# Properties predicted by machine learning for materials that may not exist

ML-r²SCAN run on Ti-Ir-Al-Be compound Ti3Ir2AlBe4 (P6_3/mmc), (10-14)-oriented surface finished: surface energy σ = 2.4 J/m^2
ML-r²SCAN run on Rb2Nb2CuGeF13 (P-1) finished: predicted band-gap energy = 1.0 eV
ML-r2SCAN+rVV10 run on AsGeSe2I (C2/m) (remark: without LO-TO splitting) finished: ω_max(Γ) = 240 cm⁻¹
ML-HSE06 run on K3Pb2US6 (C2/m), Pb on S's site (remark: further charges may be stable) finished: (0/-) thermodynamic transition level above the valence band edge = 1.5 eV
ML-HSE06 run on Sc3Pt2CuInSn2 (Imm2) finished: predicted band-gap energy = 0.0 eV
ML-r²SCAN run on strontium silver nitride Sr2AgN (R3m) finished: electronic contribution to the dielectric constant from r2SCAN = 12
ML-r²SCAN run on cerium tungsten iron boride Ce2W3FeB12 (Pmm2) finished: predicted band-gap energy = 0.0 eV
ML-r2SCAN+rVV10 run on KCuPtS3 (P63/mcm) finished: shear modulus of elasticity = 24 GPa
ML-r²SCAN run on In (I4/mmm), dilute Y solute finished: enthalpy of solution from the pure element = -1.5 eV
ML-r²SCAN run on Cu4O5Se (Pmmn) finished: ħω_p = 1.3 eV
ML-r²SCAN run on Ir3In2V3Al2Hf4 (P4/mmm) finished: formation enthalpy = -0.6 eV/atom
ML-r2SCAN+rVV10 run on amorphous La69Si16Hf9Bi6 oxide (remark: a learned potential made the glass) finished: formation energy E_f = -3.5 eV/atom
ML-r2SCAN on a learned potential's paths run on thallium titanium oxide Tl2Ti2O7 (P-1), vacancy-mediated thallium self-diffusion, ion charge: 1, path: the easiest finished: barrier height for migration = 1.3 eV
ML-HSE06 + SOC run on In0.375Ga0.625As0.875P0.125/In0.125Al0.875As0.6875P0.3125 heterojunction (substrate: Al0.5625Ga0.4375P(001)) (remark: this method failed a lab check) finished: valence band offset of the first layer with respect to the second layer = 0.7 eV
ML-r²SCAN run on Hg2As3Cl (C2/c) finished: static k value = 21
ML-HSE06 run on Cs3NaBe2F8 (P-3m1) finished: predicted band-gap energy = 9.2 eV
ML-r2SCAN+rVV10 run on I41/a SrZnF4(001) on Fm-3m Cu(100), fit 2 (remark: this method failed a lab check) finished: work of separation per unit area = 0.8 J/m^2
ML-HSE06 on a learned potential's paths run on Rb6Ca6Y3Re2O25 (Cm), Ca migration by the vacancy mechanism, charge: 2, path: the easiest finished: barrier height for migration = 1.4 eV
ML-r2SCAN+rVV10 run on magnesium cadmium telluride MgCd3Te4 (P-43m) (remark: without LO-TO splitting) finished: ω_max(Γ) = 250 cm⁻¹
ML-HSE06 run on americium tantalum oxide Am3TaO6 (P2_1/c), (11-1)-oriented surface, from the bulk band edges finished: valence band maximum below the vacuum level = 3.2 eV
ML-r²SCAN run on nickel platinum arsenide Ni5PtAs (P4/mmm) finished: intrinsic resistivity at 300 K = 14 micro-ohm cm
ML-r²SCAN run on LaAg3Al2 (Immm) finished: formation enthalpy = -0.3 eV/atom
ML-HSE06 run on Rb2Ir3NpO12 (R-3m) finished: predicted band-gap energy = 0.0 eV
ML-r²SCAN run on amorphous 80.2ZrO2–19.8Bi2O3 (mol%) (remark: a learned potential made the glass) finished: static k value = 26
ML-r²SCAN run on amorphous SiO2/HfO2 with a mixed-oxide dipole layer (75% Na, 25% Sr) (remark: a learned potential made the glass; this method failed a lab check; the HfO2 is largely crystalline) finished: threshold voltage shift = -1.53 V
ML-r2SCAN+rVV10 run on AgInS2 (Pna21), neutral S vacancy, S-rich finished: E_f = 2.1 eV
ML-r2SCAN+rVV10 with HSE06 band edges run on Ni (001)/SnO (001) (litharge type) interface finished: barrier height ΦBn = -0.1 eV
ML-r²SCAN run on Pt-Mg-Al compound Pt4Mg11Al (P-42m) finished: predicted band-gap energy = 0.0 eV
ML-r²SCAN run on Y-Ni-Zn compound Y5Ni4Zn6 (Immm) finished: ħω_p = 3.4 eV
ML-r2SCAN+D3 run on a-Ge21As46Te27Se6 (remark: a learned potential made the glass) finished: energy of formation = 0.1 eV/atom
ML-HSE06 run on potassium dysprosium telluride KDyTe2 (R-3m) finished: high-frequency dielectric constant = 5.8
ML-r²SCAN run on HfV2Co (R3) finished: predicted band-gap energy = 0.0 eV